These calculated values have been blurred a little, so none is exact.

The short answer is that the approximate r2SCAN E_seg at the most stable site for Pt in W at 800 K is about -2.5 eV.
The energy of partitioning from GaN into In0.25Ga0.75N that approximate r2SCAN assigns to Mn in place of Ga or In at the interface of In0.25Ga0.75N on GaN(0001) (2.85×10¹⁴ per cm²) (remark: a nearly equal site gives another shift) is -0.2 eV.
Approximate HSE06 | a complex of a silicon atom occupying an aluminum lattice site and interstitial oxygen (Si_Al–O_i) in α-Al2O3 | pair binding energy (positive means attraction) for Si_Al^{+} + O_i^{+} ⇌ (Si_Al–O_i)^{2+} | -0.13 eV
Estimated (+/0) defect level below the bottom of the conduction band for Mg on Al's site next to Si on Al's site in α-Al2O3 (R-3c) (approximate HSE06): 7.5 eV.
Estimated pair binding energy (positive means attraction) for neutral pair from neutral constituents for a complex of a hydrogen interstitial defect and an oxygen interstitial defect (H_i–O_i) in β-Si3N4 (approximate HSE06): 3.01 eV.
For a system consisting of ML WSi2N4 contacted by 1T-TaS2, the approximate r2SCAN+rVV10 unrelaxed work of separation W_sep is 0.09 J/m².
[approximate HSE06] The pair binding energy (positive means attraction) for neutral pair from neutral constituents for a complex of an aluminum atom occupying a zirconium lattice site and a fluorine atom occupying an oxygen lattice site (AlZr–FO) in monoclinic ZrO2 is 5.11 eV.
